Machine-learning estimates, not calculations

wurtzite AlN, single K atom replacing Al paired with a single N interstitial at nearest-neighbour distance
functional: ML-HSE06
remark: shallow levels aren't counted
transition level above valence band (+3/+2): 0.27 eV

α-Al2O3, substitutional Cd on the Al site and substitutional Mg on the Al site on neighbouring sites
functional: ML-HSE06
remark: shallow levels aren't counted
ε(-1/-2) above the valence band maximum: 1.71 eV

quartz (SiO2) in P3221, Ba atom occupying a Si site next to P in place of one Si atom
functional: estimated HSE06
remark: shallow levels aren't counted
energy of the +2/+1 transition above the valence band top: 0.64 eV

4H-SiC, nearest-neighbor pair of interstitial manganese and chlorine substituting for carbon
functional: ML-predicted HSE06
remark: shallow levels aren't counted
+4/+3 level relative to the VBM: 0.49 eV

β-Si3N4, one Sr atom in place of a host Si atom in the first coordination shell of P substituting for Si
functional: estimated HSE06
remark: shallow levels aren't counted
location of ε(-1/-3) above the valence band edge: 4.9 eV

monoclinic HfO2, F on O's site next to Nb on Hf's site
functional: ML-estimated HSE06
remark: shallow levels aren't counted
transition level above valence band (0/-2): 5.67 eV

wurtzite GaN in P63mc, S in place of one N atom paired with an extra, interstitial Cl atom
functional: ML-HSE06
remark: shallow levels aren't counted
+1/0 level relative to the VBM: 1.96 eV

rutile SnO2, complex of substitutional Sc on the Sn site and Hf at a site normally held by Sn at nearest-neighbour separation
functional: estimated HSE06
remark: shallow levels aren't counted
ε(+1/0) referenced to the valence band edge: 0.45 eV